Estimates, from a fitted model

# ML-estimated fundamental band gap [electron volts]
Ca$_{2}$AuInS$_{4}$, 2.3
Ga$_{1.7}$Cu$_{0.3}$Se$_{2.85}$, 1.8
Mg0.2Ni0.8Cl2, 3.4
V$_{6}$Ni$_{10}$H$_{2}$O$_{26}$, 2.3
CsNa2AsO3, 4.3
InHg$_{3}$Sb$_{2}$Br$_{3}$, 1.7
InAl$_{3}$As$_{4}$, 2.1
YNi$_{0.1}$Pt$_{0.9}$Sb, 0.18
Na$_{1.55}$K$_{6}$Nb$_{2.45}$S$_{25}$, 2.0
BaGeBr$_{4}$, 3.5
KSb(SeO$_{4}$)$_{2}$, 4.0
Ca0.5Sr0.5EuZr2O6, 2.5
TiIr$_{0.94}$Rh$_{0.06}$Sb, 1.9
V2SnO6, 1.1
Rb$_{2}$Zn$_{3}$(SiSe$_{4}$)$_{2}$, 3.0
Ga$_{1.79}$Fe$_{0.21}$O$_{3}$, 3.7
CaZrS2.84O0.16, 2.2
Ag2TeO4 (Fddd), 2.1
Pb0.97Ca0.03TiO3, 3.6
tetragonal BaCrSeF (P4/nmm, No. 129), 1.5
AgIn$_{0.8}$Sc$_{0.2}$O$_{2}$, 2.7
WS0.79Se1.21, 1.8
Zn$_{4}$InAgO$_{6}$, 2.6
Tl0.01Rb0.99CeS2, 2.5